Estimates, from a fitted model

Columns: ML-estimated atomic volume [Å³/atom]; ML-estimated shear modulus [GPa]; ML-estimated Debye temperature [K]; ML-estimated bulk modulus [GPa]; ML-estimated heat conductivity [W/(m K)]
YNiB5O10, 8.6 100 824 190 6.0
Sr0.9955Pr0.003Ti0.75Zr0.25O3, 12.3 100 513 160 4.31
ErH2C3N9O5, 13.4 11 285 23 2.80
orthorhombic H7IO7 (Pbca, No. 61), 9.5 11 296 19 1.57
potassium hexafluoroplumbate, 15.8 12 207 24 1.67
LiAsH4O5, 9.9 17 385 31 1.54
erbium dichloride, 26 15 198 27 4.59
Na2SnMo2O8F2, 14.3 24 323 48 1.69